These calculated values have been blurred a little, so none is exact

| Compound | System | Functional | Remark | Energy lowering upon pairing, Ca_Hf(-2) + Ca_Hf(0) → Ca_Hf–Ca_Hf(-2) [eV] |
|---|---|---|---|---|
| baddeleyite-type HfO2 | substitutional Ca on the Hf site paired with one Ca atom in place of a host Hf atom at nearest-neighbour distance | approximate HSE06 | the host may rearrange around Ca_Hf–Ca_Hf(-2); the host may rearrange around Ca_Hf(0) | 0.69 |